Surrogate-model predictions

zinc-blende Si0.5Ge0.5 [F-43m], Li–vacancy complex (Li_i–V_Ge), an ordered alloy by ML-estimated HSE → E_bind (> 0 is attractive) for V_Ge^× + Li_i^• -> (V_Ge–Li_i)^• 0.61 eV
sapphire (aluminum(III) oxide), In–Fe complex (In_Al–Fe_Al) by ML-HSE → E_bind (> 0 is attractive) for Fe_Al^× + In_Al^× -> (Fe_Al–In_Al)^× 0.07 eV
diamond cubic Si [Fd-3m], interstitial N next to interstitial Si by ML-HSE → E_bind (> 0 is attractive) for N_i′ + Si_i^× -> (N_i–Si_i)′ 2.8 eV
β-trisilicon tetranitride, C–P complex (C_i–P_Si) by ML-estimated HSE → E_bind (> 0 is attractive) for P_Si^• + C_i′ -> (P_Si–C_i)^× 1.68 eV
zinc-blende InP [F-43m], Cl on P's site next to Ga on In's site by ML-estimated HSE → E_bind (> 0 is attractive) for Cl_P^• + Ga_In^× -> (Cl_P–Ga_In)^• 0.21 eV
rutile SnO2 [P42/mnm], Li on Sn's site next to Nb on Sn's site by ML-predicted HSE → E_bind (> 0 is attractive) for Li_Sn′′ + Nb_Sn^• -> (Li_Sn–Nb_Sn)′ 1.68 eV
ferroelectric orthorhombic hafnium(IV) oxide, Hf–Ba complex (Hf_O–Ba_Hf) by ML-predicted HSE → E_bind (> 0 is attractive) for Fermi level at the host's own trapped hole's level 0.77 eV
monoclinic ordered Hf0.5Zr0.5O2 [Pc], Zn–W complex (Zn_Zr–W_Hf), an ordered alloy by estimated HSE → E_bind (> 0 is attractive) for neutral pair from neutral constituents 5.32 eV
baddeleyite (zirconium(IV) oxide), Ta–Na complex (Ta_Zr–Na_Zr) by ML-estimated HSE → E_bind (> 0 is attractive) for neutral pair from neutral constituents 4.73 eV
monoclinic gallium sesquioxide, Ti–I complex (Ti_Ga–I_O) by ML-estimated HSE → E_bind (> 0 is attractive) for I_O^••• + Ti_Ga^• -> (I_O–Ti_Ga)^•••• -0.85 eV
wurtzite gallium mononitride, Sr–S complex (Sr_Ga–S_N) by ML-predicted HSE → E_bind (> 0 is attractive) for S_N^• + Sr_Ga^× -> (S_N–Sr_Ga)^• 0.14 eV
zinc-blende aluminium arsenide, Sc–Al complex (Sc_Al–Al_As) by estimated HSE → E_bind (> 0 is attractive) for Al_As^• + Sc_Al^× -> (Al_As–Sc_Al)^• 0.46 eV
h-boron nitride, Cu–N complex (Cu_i–N_B) by ML-predicted HSE → E_bind (> 0 is attractive) for N_B^× + Cu_i′ -> (N_B–Cu_i)′ 2.7 eV
4H-carborundum, Se–F complex (Se_Si–F_Si) by ML-predicted HSE → E_bind (> 0 is attractive) for F_Si^• + Se_Si^•• -> (F_Si–Se_Si)^••• 0.2 eV
diamond (carbon), Ga–As complex (Ga_C–As_C) by ML-predicted HSE → E_bind (> 0 is attractive) for As_C^• + Ga_C^× -> (As_C–Ga_C)^• -0.23 eV
cubic gallium monoarsenide, Co–P complex (Co_i–P_As) by surrogate HSE → E_bind (> 0 is attractive) for neutral pair from neutral constituents 0.05 eV